# Output of a DFT surrogate (not simulated directly)

The (312) surface of AsCr2Se4 [Fd-3m] was studied in ML-DFT-r2SCAN, where its electron work function equals 5.18 eV.

A (100)-oriented surface of GaInS₃ [C2/m, No. 12] was studied in ML-DFT-r2SCAN, where its surface energy equals 0.13 J/m^2.

a GaAs₁₋ₓSbₓ (x = 0.125)/In₀.₀₆₂₅Al₀.₃₁₂₅Ga₀.₆₂₅As heterostructure on GaAs(001) was studied in ML-HSE06 + SOC (remark: this method failed a lab check), where its band offset VBM(GaAs₀.₈₇₅Sb₀.₁₂₅) − VBM(In₀.₀₆₂₅Al₀.₃₁₂₅Ga₀.₆₂₅As) equals 0.37 eV.

Within ML-r2SCAN with hybrid band edges, GaAs with a Ti₀.₇Al₀.₃O₁.₈₅ overlayer (remark: a learned potential made the glass; this method failed a lab check) is found to have an electron tunneling barrier of 0.83 eV.

Within ML-r2SCAN+rVV10 with HSE06 band edges, Sc₂O₃(110) (Ia3̄) with a Mo₅Si₃(100) (I4/mcm) overlayer (remark: this method failed a lab check) is found to have an n-type Schottky barrier height of 1.69 eV.

HoSI [Pmmn, No. 59] (T/K = 300) was studied in ML-r2SCAN+rVV10, where its κL (isotopically pure) equals 2.51 W/mK.

TlSc5S8 [F-43m] (at 300 K) was studied in ML-r2SCAN+rVV10, where its κL (isotopically pure) equals 1.78 W/mK.

Cr₂SiNi₂PIr₂ [Pmmm, No. 47] was studied in ML-DFT-r2SCAN, where its bulk elastic modulus equals 219 GPa.